Ba4IrSe [C2/m], (001) surface by ML-r2SCAN+rVV10 => work function 2.64 eV
ML h-BN on a Sn(100) electrode by ML-r2SCAN+rVV10 => unrelaxed work of separation 0.30 J/m²
(114)-oriented tetragonal Fe2NbRh3 surface [P4/mmm, No. 123] by ML-RPBE => adsorption energy of H by RPBE -0.58 eV
(010)-oriented monoclinic BeInNaO3 surface [P2_1/c, No. 14] by ML-DFT-r2SCAN => ionization potential 5.29 eV
(105)-oriented tetragonal MgSe surface [P4/nmm, No. 129] by ML-r2SCAN+rVV10 => ionization potential 5.78 eV
orthorhombic MgPbS2 [Amm2, No. 38] by ML-DD-RSH-CAM with spin-orbit coupling => estimated band gap 1.75 eV
(104)-oriented orthorhombic BaO3Si surface [Amm2, No. 38] by ML-DFT-r2SCAN => adsorption energy of H by r2SCAN 0.73 eV
glassy S-Ge-Sb (28 at.% Ge and 17 at.% Sb, balance S) by an ML model of a learned potential => density 3.60 g/cm³
I-42d CuInS2(103) covered by P2_12_12_1 BaSiO3(001) by ML-r2SCAN+rVV10 (remark: this method failed a lab check) => work of separation 0.77 J/m²
Fr2RbPdF6 [I4/mmm] by ML-DFT-r2SCAN => hole mass 9.6 m_e
monoclinic LaO5TiY [P2_1/m, No. 11], at 300 kelvin by ML-DFT-r2SCAN => isotopically pure lattice thermal conductivity 4.0 W/(m K)
glassy La-Al-O (cation ratio La:Al = 53:47) by ML-DFT-r2SCAN (remark: a learned potential made the glass) => formation energy -3.40 eV/atom